A fitted model's guesses (not first-principles results).

ML-DFT-r2SCAN gives Ba2CuGe2O7 in P-421m a specific heat capacity at constant volume cV (T = 298 K) of 0.398 kJ/(kg K).
ML-DFT-r2SCAN predicts that BaZn2 in P63/mmc has a specific heat capacity at constant volume cV (T = 298 K) of 0.276 kJ/(kg K).
ML-DFT-r2SCAN gives Sc5RhSb3 in P63/mcm a specific heat capacity at constant volume cV (T = 298 K) of 0.307 kJ/(kg K).
ML-r2SCAN+U gives InRhAsO6 in Fd-3m a specific heat capacity at constant volume cV (T = 298 K) of 0.420 kJ/(kg K).
ML-r2SCAN+U predicts that YMnO2(BO3) in I-43d has a specific heat capacity at constant volume cV (T = 298 K) of 0.560 kJ/(kg K).
ML-r2SCAN+rVV10 gives C2H6MnO6Sb2 in P-1 a specific heat capacity at constant volume cV (T = 298 K) of 0.561 kJ/(kg K).
ML-r2SCAN+rVV10 gives C5H4O2N2 in P21 a specific heat capacity at constant volume cV (T = 298 K) of 1.05 kJ/(kg K).
ML-DFT-r2SCAN gives Cs2SiPb in Cmcm a specific heat capacity at constant volume cV (T = 298 K) of 0.193 kJ/(kg K).
ML-DFT-r2SCAN gives Ba8Ag2Al in P-3 a specific heat capacity at constant volume cV (T = 298 K) of 0.206 kJ/(kg K).
ML-r2SCAN+rVV10 gives Mg2SSe in I-42d a specific heat capacity at constant volume cV (T = 298 K) of 0.561 kJ/(kg K).
ML-DFT-r2SCAN predicts that Al2SeSF2 in P4mm has a specific heat capacity at constant volume cV (T = 298 K) of 0.615 kJ/(kg K).
ML-r2SCAN+rVV10 gives La4Ge3Bi2Te15 in Amm2 a specific heat capacity at constant volume cV (T = 298 K) of 0.189 kJ/(kg K).
ML-DFT-r2SCAN gives Na2InI2F2 in P63/mcm a specific heat capacity at constant volume cV (T = 298 K) of 0.365 kJ/(kg K).
ML-DFT-r2SCAN predicts that EuRu2As2 in I4/mmm has a specific heat capacity at constant volume cV (T = 298 K) of 0.231 kJ/(kg K).
ML-DFT-r2SCAN predicts that Cs3LaF7 in Cm has a specific heat capacity at constant volume cV (T = 298 K) of 0.384 kJ/(kg K).
ML-DFT-r2SCAN predicts that Pd4MoSi2S7 in R3c has a specific heat capacity at constant volume cV (T = 298 K) of 0.380 kJ/(kg K).